# Predictions of a model fitted to DFT for materials that may not exist (not first-principles results)

Task: estimate the ML-HSE06 + spin-orbit coupling result for the InP0.625As0.375–Al0.625In0.375Sb heterointerface, coherently strained to (001)-oriented InP (remark: this method failed a lab check).
Answer: VBO (first layer relative to the second layer) -0.94 eV

Q: What does ML-DFT-r2SCAN give for Rh3Au2In8 (Cmmm)?
A: The plasma frequency is 5.20 eV.

Q: What does ML-r2SCAN+rVV10 give for CeIn5Se4 (P2/m)?
A: The heat of formation is -0.81 eV atom⁻¹.

Q: What does ML-DFT-r2SCAN give for a neutral O vacancy in Ca2ZnUO6 (Fm-3m) (O-rich)?
A: The formation energy is 4.17 eV.